Within ML-r2SCAN+rVV10 with HSE06 band edges, P63/mmc AuSn(10-10) on P6322 BaAl2O4(0001) (remark: this method failed a lab check) is found to have a hole barrier of 3.82 eV.